Ti-ended Ti₂AlN(0001) with a Be(0001) overlayer | ML-r2SCAN+rVV10 (remark: this method failed a lab check) | work of separation 4.7 J/m²
ThZnBN₃ (Pnma) | ML-HSE06 | electronic permittivity 5.9
BaCu₂GeTeSe₃ (P1) | ML-r2SCAN+rVV10 | electron effective mass 0.5 electron masses
ordered ZnSe₀.₂₅S₀.₇₅ (R3m), Tb replacing Zn, in the growth that favours it most | ML-r2SCAN with HSE06 band edges (remark: further charges may be stable) | formation energy with Fermi level in mid gap 1.1 eV
YScO₃/NaSb₀.₅Ta₀.₅O₃ interface, (001) orientation, at the in-plane lattice constant of La₀.₅Bi₀.₅Al₀.₇₅Sc₀.₂₅O₃ | an ML model of a dielectric-dependent hybrid + SOC (remark: this method failed a lab check) | electron barrier from the first layer into the second -1.9 eV
InCr(BO₃)₂ (R3̄) | ML-r2SCAN+U and HSE06 | static dielectric constant 9
double-layer GaGeTe | ML-r2SCAN+rVV10 (remark: this method failed a lab check) | work of separation 0.25 J/m²
SnCrF5 (P212121) | ML-HSE06 | electronic permittivity 2.9
BaAlGeH (P1) | ML-r2SCAN | shear modulus 34 GPa
Ti-ended Ti₂SnC(0001) with a TiAl(101) overlayer | ML-r2SCAN+rVV10 (remark: this method failed a lab check) | work of separation 4.1 J/m²
PtAuTeO₆ (C2/c) | ML-HSE06 | predicted band gap 1.5 eV
ordered Ge₀.₇₅Si₀.₂₅ (P4̄m2), Li at an interstitial site | an ML model of the study of a defect (r2SCAN, against HSE06's band edges) (remark: further charges may be stable) | defect's formation energy in mid-gap, under the growth that favours it 0.6 eV
C₂H₈CdN₄O₈Re₂S₂ (P2₁/c) | ML-r2SCAN+rVV10 | formation energy -0.9 eV per atom
V₂CoN (Pmmn) | ML-r2SCAN | predicted band gap 0.0 eV
Te3As8S9 (Ibca) | ML-r2SCAN+rVV10 (remark: without LO-TO splitting) | highest zone-center phonon 356 cm⁻¹
glassy Nb₃Te₇ | ML-r2SCAN+rVV10 (remark: a learned potential made the glass) | formation energy -0.3 eV/atom
BaHf(PO₄)₂ (101̄1) (P3̄) | ML-r2SCAN | surface energy 0.7 J/m²
NaYRuS₈ (I4/mmm) | ML-r2SCAN+rVV10 | predicted band gap 0.7 eV
Nb₂B₄O₁₁ (C2/c), neutral vacant B site, B-rich | ML-r2SCAN | formation energy 9.3 eV
body-centered cubic niobium metal, isolated W impurity | ML-r2SCAN | heat of solution from its element 0.0 eV
LaScTi₁₀Zn₂Co₆Ru₂ (P3̄m1) | ML-r2SCAN | predicted band gap 0.0 eV
K₂AsOF₅ (001) (I4mm) | ML-r2SCAN | ionization energy 6.6 eV
carbon (P6₃/mmc), dilute N on a lattice site | ML-r2SCAN+rVV10 | heat of solution from its element 1.0 eV
P41212 SiO2(001) on I4/mmm SrO2(001) | ML-r2SCAN+rVV10 with HSE06 band edges | valence offset (film less substrate) -1.8 eV